Values estimated by a neural network for possibly hypothetical materials (not calculations)

N3Al/amorphous SiO2 gate stack by ML-DFT-r2SCAN (remark: a learned potential made the glass) => unrelaxed W_sep 1.28 J/m²
crystalline W3YN4/amorphous SiO2 gate stack by ML-DFT-r2SCAN (remark: a learned potential made the glass) => unrelaxed W_sep 1.10 J/m²
AgRh/amorphous ZrO2 gate stack by ML-DFT-r2SCAN (remark: a learned potential made the glass) => unrelaxed W_sep 0.66 J/m²
Os3Hf/amorphous HfO2 gate stack by ML-DFT-r2SCAN (remark: a learned potential made the glass) => unrelaxed W_sep 3.37 J/m²